Estimates from a network trained on simulations (not calculations):

1. (Pb,Zr)Ox-inserted amorphous SiO2/HfO2 (inserted cations: 50% Pb, 50% Zr): ML-r2SCAN (remark: a learned potential made the glass; this method failed a lab check; the HfO2 is largely crystalline) ΔVt -0.528 V
2. (Sm,Bi)Ox-inserted amorphous SiO2/HfO2 (inserted cations: 75% Sm, 25% Bi): ML-r2SCAN (remark: a learned potential made the glass; this method failed a lab check; the HfO2 is largely crystalline) ΔVt -0.601 V
3. (Ce,W)Ox-inserted amorphous SiO2/HfO2 (inserted cations: 50% Ce, 50% W): ML-r2SCAN (remark: a learned potential made the glass; this method failed a lab check; the HfO2 is largely crystalline) ΔVt -0.474 V
4. (La,Ba)Ox-inserted amorphous SiO2/HfO2 (inserted cations: 75% La, 25% Ba): ML-r2SCAN (remark: a learned potential made the glass; this method failed a lab check; the HfO2 is largely crystalline) ΔVt -0.889 V
5. (Nb,Sc)Ox-inserted amorphous SiO2/HfO2 (inserted cations: 50% Nb, 50% Sc): ML-r2SCAN (remark: a learned potential made the glass; this method failed a lab check; the HfO2 is largely crystalline) ΔVt -0.110 V
6. amorphous SiO2/HfO2 with an oxide layer of 75% Ga and 25% Gd: ML-r2SCAN (remark: a learned potential made the glass; this method failed a lab check; the HfO2 is largely crystalline) ΔVt -0.056 V
7. amorphous SiO2/HfO2 with an oxide layer of 75% Ge and 25% Li: ML-r2SCAN (remark: a learned potential made the glass; this method failed a lab check; the HfO2 is largely crystalline) ΔVt -0.387 V
8. (Ge,Nb)Ox-inserted amorphous SiO2/HfO2 (inserted cations: 75% Ge, 25% Nb): ML-r2SCAN (remark: a learned potential made the glass; this method failed a lab check; the HfO2 is largely crystalline) ΔVt -0.105 V
9. (Mo,Pr)Ox-inserted amorphous SiO2/HfO2 (inserted cations: 50% Mo, 50% Pr): ML-r2SCAN (remark: a learned potential made the glass; this method failed a lab check; the HfO2 is largely crystalline) ΔVt -0.401 V
10. (Pr,Ta)Ox-inserted amorphous SiO2/HfO2 (inserted cations: 75% Pr, 25% Ta): ML-r2SCAN (remark: a learned potential made the glass; this method failed a lab check; the HfO2 is largely crystalline) ΔVt -0.454 V
11. (Ra,Rb)Ox-inserted amorphous SiO2/HfO2 (inserted cations: 75% Ra, 25% Rb): ML-r2SCAN (remark: a learned potential made the glass; this method failed a lab check; the HfO2 is largely crystalline) ΔVt -1.473 V
12. (Mo,Y)Ox-inserted amorphous SiO2/HfO2 (inserted cations: 75% Mo, 25% Y): ML-r2SCAN (remark: a learned potential made the glass; this method failed a lab check; the HfO2 is largely crystalline) ΔVt -0.256 V
13. (U,Tc)Ox-inserted amorphous SiO2/HfO2 (inserted cations: 75% U, 25% Tc): ML-r2SCAN (remark: a learned potential made the glass; this method failed a lab check; the HfO2 is largely crystalline) ΔVt -0.268 V
14. (Rb,Zr)Ox-inserted amorphous SiO2/HfO2 (inserted cations: 75% Rb, 25% Zr): ML-r2SCAN (remark: a learned potential made the glass; this method failed a lab check; the HfO2 is largely crystalline) ΔVt -1.631 V
15. amorphous SiO2/HfO2 with an oxide layer of 75% Tb and 25% Ba: ML-r2SCAN (remark: a learned potential made the glass; this method failed a lab check; the HfO2 is largely crystalline) ΔVt -0.723 V
16. (Sm,Mg)Ox-inserted amorphous SiO2/HfO2 (inserted cations: 75% Sm, 25% Mg): ML-r2SCAN (remark: a learned potential made the glass; this method failed a lab check; the HfO2 is largely crystalline) ΔVt -0.477 V
17. (In,Y)Ox-inserted amorphous SiO2/HfO2 (inserted cations: 75% In, 25% Y): ML-r2SCAN (remark: a learned potential made the glass; this method failed a lab check; the HfO2 is largely crystalline) ΔVt -0.210 V
18. amorphous SiO2/HfO2 with an oxide layer of 75% Sn and 25% Zr: ML-r2SCAN (remark: a learned potential made the glass; this method failed a lab check; the HfO2 is largely crystalline) ΔVt -0.057 V
19. (W,Ho)Ox-inserted amorphous SiO2/HfO2 (inserted cations: 75% W, 25% Ho): ML-r2SCAN (remark: a learned potential made the glass; this method failed a lab check; the HfO2 is largely crystalline) ΔVt -0.181 V
20. amorphous SiO2/HfO2 with an oxide layer of 50% Sc and 50% P: ML-r2SCAN (remark: a learned potential made the glass; this method failed a lab check; the HfO2 is largely crystalline) ΔVt -0.272 V
21. amorphous SiO2–HfO2 dielectric stack whose Nb–Lu–O interlayer contains 10.9×10¹⁴ cations per square centimetre (50% Nb and 50% Lu): ML-r2SCAN (remark: a learned potential made the glass; this method failed a lab check; the HfO2 is largely crystalline) ΔVt -0.064 V
22. a-SiO2/NbO_x/a-HfO2 (3.6×10¹⁴ Nb atoms/cm² in the interlayer): ML-r2SCAN (remark: a learned potential made the glass; this method failed a lab check; the HfO2 is largely crystalline) ΔVt -0.238 V
23. amorphous SiO2/HfO2 with an oxide layer of 75% Dy and 25% U: ML-r2SCAN (remark: a learned potential made the glass; this method failed a lab check; the HfO2 is largely crystalline) ΔVt -0.263 V
24. (Tc,Th)Ox-inserted amorphous SiO2/HfO2 (inserted cations: 75% Tc, 25% Th): ML-r2SCAN (remark: a learned potential made the glass; this method failed a lab check; the HfO2 is largely crystalline) ΔVt -0.233 V